README: all listed values are machine-learned estimates of what the stated method would give and should not be cited as calculations or measurements. Some random noise has been added.

The ML-predicted DFT-HSE06 prediction for the association energy (neutral defects, positive = bound) of Mg on Ge's site next to Sc on Ge's site in zinc-blende SiGe (F-43m, an ordered alloy) is about 1.0 eV.
Based on ML-predicted DFT-HSE06, the interstitial trapping energy for an extra vanadium atom between lattice sites attached to a vacancy decorated with one Te on adjacent substitutional sites in diamond cubic Si (Fd-3m) (remark: all defects neutral) is estimated at 3.3 eV.
Checked the ML-predicted DFT-HSE06 interstitial detachment energy (cost of moving the added interstitial far from the cluster, all species neutral) for an interstitial C atom added to a vacant site bordered by four Sn in substitutional positions in α-germanium and got 4.2 eV.
The ML-predicted DFT-HSE06 data give the pairing energy (> 0 is attractive) for neutral pair from neutral constituents for a Zn–O defect pair (Zn<sub>Si</sub>–O<sub>i</sub>) in diamond cubic Si as 0.8 eV.
The E_b (neutral defects, > 0 is attractive) for an interstitial vanadium atom paired with a substitutional O impurity in elemental silicon-I, according to ML-predicted DFT-HSE06, is 2.62 eV.
The entry for the complex formed by O substituting for Si and a Nb interstitial defect in zinc-blende Si0.5Ge0.5 (ordered alloy) records the ML-predicted DFT-HSE06 Eb for neutral defects (> 0 is attractive) as 2.4 eV.
For the vacancy-centred Zn4V cluster in diamond cubic Si (Fd-3m) with a single Zn interstitial attached, the trapping energy (energy released when the neutral cluster binds one more neutral interstitial) at the ML-predicted DFT-HSE06 level of theory is 3.1 eV.
In the case of a pair made of Zr at a substitutional site and interstitial F in Si-I, the pairing energy (positive if bound) for neutral pair from neutral constituents from ML-predicted DFT-HSE06 is 1.3 eV.
Within the ML-predicted DFT-HSE06 approximation, the interstitial-to-cluster binding energy for an interstitial Cl atom trapped by a vacancy whose nearest neighbours include three Zn in diamond cubic Si (Fd-3m) (remark: all defects neutral) takes the value 4.9 eV.
[ML-predicted DFT-HSE06] The binding energy (neutral pair from neutral constituents, energy cost of separating the pair) for an interstitial Ni atom paired with an interstitial Cl atom in Ge is 0.5 eV.
The ML-predicted DFT-HSE06 number for the E_bind for neutral pair from neutral constituents (positive if bound) of a defect pair of a substitutional sulfur impurity and an interstitial vanadium atom in elemental silicon is about 1.09 eV.
For the E_bind (energy cost of separating the pair) for neutral pair from neutral constituents for Ag on Ge's site next to Be on Ge's site in diamond-cubic Ge (Fd-3m), the ML-predicted DFT-HSE06 value is 0.4 eV.
With the ML-predicted DFT-HSE06 functional, the interstitial trapping energy for interstitial Cl added to the vacancy-dopant cluster S3V in Si (remark: all defects neutral) works out to 4.1 eV.
Note that the ML-predicted DFT-HSE06 full dissociation energy (cost of separating the cluster into a vacancy and individual dopants, all neutral) for a complex of one vacancy and one Al and two Sb on adjoining lattice sites in diamond-cubic Ge (Fd-3m) is 3.73 eV.
Within the ML-predicted DFT-HSE06 approximation, the trap binding energy (last interstitial only, all species neutral, positive if trapped) for interstitial Mo held at a vacancy whose nearest neighbours include three As in silicon takes the value 1.9 eV.
Checked the ML-predicted DFT-HSE06 pair binding energy for neutral pair from neutral constituents (energy released on pairing) for S on Si's site next to Y on Ge's site in zinc-blende SiGe (F-43m, an ordered alloy) and got 2.8 eV.
Evaluating the trap binding energy (last interstitial only, all species neutral, positive if trapped) for an extra H atom between lattice sites attached to a monovacancy with one Al substituted in its first shell in germanium with ML-predicted DFT-HSE06 gives about 1.90 eV.
